Machine-learning estimates for materials that may not exist (not simulated directly)

[ML-r2SCAN] tetragonal Mg1 Si2 W1 (P4/mmm, No. 123): width of the energy range where the principal components of Re ε differ in sign = 0.00 eV
[ML-r2SCAN] orthorhombic Ag1 Sn3 Te4 (Pmn21, No. 31): width of the energy range where the principal components of Re ε differ in sign = 0.00 eV
[ML-r2SCAN] rhombohedral Au2 Cu3 La1 Si3 Ti4 (R3m, No. 160): width of the energy range where the principal components of Re ε differ in sign = 0.00 eV
[ML-r2SCAN] tetragonal B2 Co3 Ga12 La6 Rh4 V9 (P4mm, No. 99): width of the energy range where the principal components of Re ε differ in sign = 0.00 eV
[ML-r²SCAN+rVV10] tetragonal Ag1 Ni4 Pd1 Pt8 Ti3 (P-42m, No. 111): width of the energy range where the principal components of Re ε differ in sign = 0.00 eV
[ML-r2SCAN] rhombohedral Pt2 Rh1 (R-3m, No. 166): width of the energy range where the principal components of Re ε differ in sign = 0.00 eV
[ML-r2SCAN] tetragonal Mn1 Rh2 Sr1 (P4/mmm, No. 123): width of the energy range where the principal components of Re ε differ in sign = 0.00 eV
[ML-r2SCAN] orthorhombic Al3 Cu9 Mg10 Ni1 Pb1 (Cmmm, No. 65): width of the energy range where the principal components of Re ε differ in sign = 0.00 eV
[ML-r2SCAN] orthorhombic Ge2 Sn2 Sr3 (Immm, No. 71): width of the energy range where the principal components of Re ε differ in sign = 0.00 eV
[ML-r2SCAN] tetragonal In2 Mg2 Sr1 (I4/mmm, No. 139): width of the energy range where the principal components of Re ε differ in sign = 0.00 eV
[ML-r2SCAN] rhombohedral Au9 La2 Sr1 (R-3m, No. 166): width of the energy range where the principal components of Re ε differ in sign = 0.00 eV
[ML-r2SCAN] orthorhombic Al4 Ba1 Rh1 (Cmcm, No. 63): width of the energy range where the principal components of Re ε differ in sign = 0.00 eV
[ML-r2SCAN] tetragonal Ag4 Ir1 Ru1 (P4/mmm, No. 123): width of the energy range where the principal components of Re ε differ in sign = 0.00 eV
[ML-r2SCAN] orthorhombic La2 Sn5 W1 (F222, No. 22): width of the energy range where the principal components of Re ε differ in sign = 0.00 eV
[ML-r2SCAN] monoclinic Ca1 Pd2 Sb2 (P21/m, No. 11): width of the energy range where the principal components of Re ε differ in sign = 0.00 eV
[ML-r2SCAN] trigonal Ca2 Cu4 In3 (P-3m1, No. 164): width of the energy range where the principal components of Re ε differ in sign = 0.00 eV